A fitted model's guesses for materials that may not exist

Within ML-HSE06 on a learned potential's paths, Va(La) migration in LaAuO3 [Pbcm, no. 57] (ion charge: 3, path: the easiest) is found to have a migration energy of 2.3 eV.

Sn vacancy in CaMgSn2O6 [C2/c] was studied in ML-hybrid DFT (HSE06) (remark: further charges may be stable), where its (−/0) level relative to the valence band maximum equals 2.3 eV.